ML-r²SCAN gives Si17O6N14 (P21) a shear modulus of 94 GPa.

ML-r²SCAN gives monoclinic C₉H₁₈O₅ (P2₁) a CBM effective mass of 5 m_e.

ML-r2SCAN with hybrid band edges predicts that a GaP channel with an a-La₀.₈Nb₀.₂O₁.₇ dielectric (remark: a learned potential made the glass; this method failed a lab check) has a conduction band discontinuity (La₀.₈Nb₀.₂O₁.₇ minus GaP) of 1.2 eV.

ML-r²SCAN predicts that Ga4In2O9 (P-3c1) (at 300 K) has a lattice contribution to thermal conductivity in the isotopically pure limit of 7 W/(m K).